Machine-learned estimates follow: all values approximate what the named method would give, and none is a calculation or measurement. Some random noise has been added.

Estimated DFT-r2SCAN | the Ru (0001)/ε-TaN-structured TaN (112̄0) junction incorporating C at 7.7 atoms per nm² (remark: not checked against measurements) | film-substrate work of separation (including relaxation, with the impurity remaining on the surface where it is more stable) | 1.9 J/m^2
Result for the interface between Ca (111) and ScB₂ (101̄1) containing 3.2e14 F atoms per square centimetre (remark: not checked against measurements), estimated DFT-r2SCAN level, work of separation: 1.5 J/m^2.
For a system consisting of the Tl (0001)/Al-terminated AlB₂ (0001) stack with H at a coverage of 0.43 ML between the layers (remark: not checked against measurements), the estimated DFT-r2SCAN relaxed adhesion energy (work per area to split the interface, minimized over which surface keeps the impurity) is about 0.54 J/m^2.
Estimated relaxed separation work (lower of the values for leaving the impurity on the film or on the substrate) for the Au (111)/Sr-terminated SrVO₃ (001) boundary decorated with O at a coverage of 0.67 ML (remark: this method has passed no lab check, and failed one on pairs that react) (estimated r2SCAN+rVV10): about 1.21 J/m^2.
The work of separation after relaxation that estimated DFT-r2SCAN assigns to the Cu (001)-on-CaF₂ (111) interface carrying 7.9e14 O atoms per square centimetre (remark: not checked against measurements) is 0.23 J/m^2.
What does estimated r2SCAN+rVV10 give for the film-substrate work of separation (including relaxation, with the impurity remaining on the surface where it is more stable) of a film of In (101) on LiF (110) with a sheet density of 8.2e14 B atoms per cm² at the interface (remark: this method failed a lab check: a work of adhesion's change between two substrates)? about 0.6 J/m^2.
Estimated r2SCAN+rVV10 relaxed interfacial work of separation for RuAl (110) on WB (112) with S at a dose of 1.2e15 cm^-2 trapped beneath the film (remark: this method has passed no lab check, and failed one on pairs that react): 1.4 J/m^2.
The estimated DFT-r2SCAN functional places the work of separation (relaxed, with the impurity staying on whichever surface gives the lower energy) for an overlayer of K (110) on TiSi (001) with a sheet density of 6.4e14 H atoms per cm² at the buried interface (remark: not checked against measurements) at about 0.8 J/m^2.
Next is the TiN (001)/Ti-terminated Ti₂AlC (0001) interface with S at an areal density of 12.4 nm^-2 (remark: not checked against measurements), where estimated DFT-r2SCAN puts the relaxed work of separation at 0.9 J/m^2.
The impurity-modified work of separation for the NiAl (110)-on-CoSi₂ (110) interface carrying 0.23 ML of O (remark: this method has passed no lab check, and failed one on pairs that react), according to estimated r2SCAN+rVV10, is 2.1 J/m^2.
Within estimated DFT-r2SCAN, the work of separation for an overlayer of Pd (001) on IrO₂ (110) with Mg at an areal density of 8.0 nm^-2 at the buried interface (remark: not checked against measurements) comes to 2.70 J/m^2.
